Surrogate-model predictions

Crystal & Space group & Case & Theory & Result \\
\hline
silicon & - & H_Si-V_Si pair in the -1 charge state & surrogate r2SCAN & long-range migration barrier 1.89 eV \\
AlAs & F-43m & Ca on interstitial sites in the +2 charge state, zinc-blende & estimated r2SCAN & migration barrier 1.56 eV \\
SiC & P63mc & vacancy-mediated W_C (V_C partner) in the 0 charge state, 4H & surrogate r2SCAN & rate-limiting migration barrier 4.86 eV \\
ZrO2 & P42/nmc & interstitial helium diffusion, tetragonal, charge 0 & surrogate r2SCAN & kinetic barrier to long-range diffusion 1.26 eV \\
rock-salt ZrN & - & B(i) & ML-estimated r2SCAN & migration energy 1.5 eV \\
HfSiO4 & I41/amd & interstitial Mo diffusion, zircon-type, charge 0 & ML-estimated r2SCAN & rate-limiting migration barrier 0.93 eV \\
InP & - & Cr on interstitial sites with charge +3, zinc-blende & ML-predicted HSE06 & long-range migration barrier 1.51 eV \\
YF3 & Pnma & N_F–V_F pair carrying total charge -1, orthorhombic & ML-estimated HSE06 & migration enthalpy 0.91 eV \\